Approximate values from a learned model for materials that may not exist (not simulated directly)

Formula; Symmetry; Theory; Birefringence
ZnInAlSeS3; P1; ML-hybrid DFT (HSE06); 0.033
Ba3GaO4F; I4/mcm; ML-hybrid DFT (HSE06); 0.016